Machine-learning estimates, not calculations

Crystal, Functional, Remark, Work of separation [J/m^2]
Ca3GeO(121) on a LaFeO3(100) substrate, ML-r2SCAN+rVV10, -, 1.25
CuAu(101) on a tetragonal GeO2(110) substrate, ML-r2SCAN+rVV10, this method failed a lab check: work of separation, 0.92
ZnIn2Te4(001) on a PbSe(100) substrate, ML-r2SCAN+rVV10, -, 0.64
LaNi2(100) on a WTe2(001) substrate, ML-r2SCAN+rVV10, -, 1.15
PrMg(110) on a CdP2(100) substrate, ML-r2SCAN+rVV10, this method failed a lab check: work of separation, 1.54
MgPd(111) on a Ru(0001) substrate, ML-r2SCAN+rVV10, -, 3.22
TiN(100) on a HgCdO2(11-1) substrate, ML-r2SCAN+rVV10, this method failed a lab check: work of separation, 1.94
Nb3Te(110) on a Nb5Ge3(110) substrate, ML-r2SCAN+rVV10, -, 4.85
SrPd2(110) on a RbNdO2(10-14) substrate, ML-r2SCAN+rVV10, this method failed a lab check: work of separation, 1.04
R-3m Bi2Te3(0001) on P-6m2 GaSe(0001), ML-r2SCAN+rVV10, -, 0.21
Mo(110) on SrHfO3(001) (orthorhombic perovskite structure), ML-r2SCAN+rVV10, this method failed a lab check: a work of adhesion's change between two substrates, 1.94
Pm-3m NbRh3(110) on Fm-3m KI(100), ML-r2SCAN+rVV10, this method failed a lab check: work of separation, 0.85